Ag2CaSiS4 (space group I-42m), neutral Va_S, at the S-rich extreme | ML-HSE06+D3 | E_f 2.42 eV
NaAs2Te4 (space group P1) | ML-r2SCAN+rVV10 | formation energy from the elements -0.20 eV atom⁻¹
CoGa(111)/HgCdTe2(100) [zincblende (110)] Schottky contact | ML-r2SCAN+rVV10 with HSE06 band edges (remark: this method failed a lab check) | n-SBH -0.33 eV
NdHoHf2O7 (space group P-3m1) | ML-r2SCAN (remark: 4f levels left out) | estimated E_gap 4.15 eV
AlB2AsP2 (space group P-1), (0 0 1) surface | ML-r2SCAN | specific surface energy 1.11 J/m^2
CuZn(110)–SrO-terminated SrTiO3(001) interface | ML-r2SCAN+rVV10 with HSE06 band edges | n-SBH 1.07 eV
amorphous Ga53Mg26B15Sn6 oxide | ML-r2SCAN+rVV10 (remark: a learned potential made the glass) | E-modulus 108 GPa
Hf (space group P63/mmc), dilute Li solute | ML-r2SCAN | enthalpy of solution from the pure element 0.57 eV
Mn2Mg9Tl (space group P4/mmm), (001) surface | ML-r2SCAN | F adsorption energy (r2SCAN) -2.25 eV
amorphous Mg-Ba-O (cation ratio Mg:Ba = 85:15) | ML-r2SCAN+rVV10 (remark: a learned potential made the glass) | density (d) 3.56 g cm⁻³
Ga6InSn (space group P4/mmm) | ML-r2SCAN | estimated E_gap 0.00 eV
LaMnIO6 (space group C2/c), (1 1 2) surface, from the bulk band edges | ML-r2SCAN+U | ionisation energy 5.87 eV
Cu2Ga2Se3S (space group C2), Mg on Ga's site | ML-HSE06 (remark: further charges may be stable) | (0/−) level relative to the valence band maximum 0.04 eV
CuPbF6 (space group R-3), F vacancy | ML-DD-RSH-CAM (remark: further charges may be stable) | (+/0) level relative to the valence band maximum 4.09 eV
Ca3CuZn8 (space group R3m) | ML-r2SCAN | formation energy from the elements -0.19 eV atom⁻¹
LiNpWO4(SO4) (space group C2) | ML-r2SCAN | conduction-band effective mass 4.6 m_e
Pt(110)/single-layer PtTe2 | ML-r2SCAN+rVV10 with HSE06 band edges (remark: this method failed a lab check) | n-SBH 1.02 eV
ZnFeBr4 (space group Cmmm), (1 1 0) surface, from the bulk band edges | ML-HSE06 | ionisation energy 6.87 eV
Al2GeTe (space group I-42d), Hf_Al | an ML model of the study of a defect (r2SCAN, against HSE06's band edges, with one trapped carrier's self-interaction removed) (remark: further charges may be stable) | defect formation energy at mid-gap under the most favorable growth conditions 2.81 eV
Cs9CeTe2S4 (space group P2) | ML-r2SCAN+rVV10 | estimated E_gap 0.91 eV
amorphous Mg58P21Si21 oxide | ML-r2SCAN+rVV10 (remark: a learned potential made the glass) | E-modulus 93 GPa
SrGa2Te2S2 (space group Fddd) | ML-r2SCAN+rVV10 | estimated E_gap 1.79 eV
Cd(0001) on ScPO4(100) (zircon structure) | ML-r2SCAN+rVV10 with HSE06 band edges | n-SBH 1.57 eV
amorphous Ga-S-Ge (31 at.% S and 24 at.% Ge, balance Ga) | ML-r2SCAN+rVV10 (remark: a learned potential made the glass) | E_form -0.28 eV atom⁻¹